# A fitted model's guesses for possibly hypothetical materials (not first-principles results)

When Au4Tl12Te7Se (space group R3, rhombohedral) is calculated with ML-HSE06 with spin-orbit coupling, the estimated band-gap energy is 0.45 eV. We ran ML-HSE06 on Mo3Se3Br (space group R-3, rhombohedral) and found that its estimated band-gap energy is 0.00 eV. We ran ML-HSE06 on Sr4CuAl3O12 (space group R-3c) and found that its estimated band-gap energy is 1.14 eV. We ran ML-HSE06 on Ga2BaGe2 (space group I4/mmm, tetragonal) and found that its estimated band-gap energy is 0.00 eV. We ran ML-HSE06 on BaC3P3O9NH10 (space group P-1, triclinic) and found that its estimated band-gap energy is 7.02 eV. We ran ML-HSE06 on Mg3Au2S6 (space group R-3c, rhombohedral) and found that its estimated band-gap energy is 2.09 eV. When Bi8RuPtF24 (space group Cmm2, orthorhombic) is calculated with ML-HSE06+D3, the estimated band-gap energy is 2.57 eV. We ran ML-HSE06 on Ru2Nb3Na4RbO15 (space group P312, trigonal) and found that its estimated band-gap energy is 2.41 eV. When Ga3Al4Sb5P2 (space group R3m, rhombohedral) is calculated with ML-HSE06, the estimated band-gap energy is 0.77 eV. We ran ML-HSE06 on Hg7K7Te3As9 (space group P-1, triclinic) and found that its estimated band-gap energy is 1.04 eV. When RuCrF8 (space group P-1, triclinic) is calculated with ML-HSE06, the estimated band-gap energy is 2.58 eV. When Cu2CdSiSe4 (space group Pmn21) is calculated with ML-HSE06, the estimated band-gap energy is 1.58 eV. When Li2BeSiO4 (space group I-4) is calculated with ML-HSE06, the estimated band-gap energy is 8.08 eV. When CoCr3As4 (space group P2/m, monoclinic) is calculated with ML-HSE06, the estimated band-gap energy is 0.00 eV. When MgCuLiSiTe4 (space group Pca21, orthorhombic) is calculated with ML-HSE06, the estimated band-gap energy is 2.02 eV. We ran ML-HSE06 on Pt15Sc16RuO56 (space group R-3m) and found that its estimated band-gap energy is 2.29 eV. We ran ML-HSE06 on ZnYAsO8S (space group I-4m2, tetragonal) and found that its estimated band-gap energy is 5.78 eV. When MgZrSe2 (space group P63/mmc) is calculated with ML-DD-r²SCANH with spin-orbit coupling, the estimated band-gap energy is 0.66 eV. When Al2Ta3O8 (space group P63mc) is calculated with ML-HSE06, the estimated band-gap energy is 1.18 eV. We ran ML-HSE06 on YSiBO5 (space group C2/c, monoclinic) and found that its estimated band-gap energy is 7.26 eV. When N2O3 (space group R-3c) is calculated with ML-HSE06, the estimated band-gap energy is 3.88 eV. When SrY4Si2Rh2Se6 (space group P-1, triclinic) is calculated with ML-HSE06 with spin-orbit coupling, the estimated band-gap energy is 0.28 eV. We ran ML-HSE06 on TlSiSe3 (space group P1, triclinic) and found that its estimated band-gap energy is 1.99 eV. When CsCO3 (space group C2/c, monoclinic) is calculated with ML-HSE06, the estimated band-gap energy is 6.19 eV.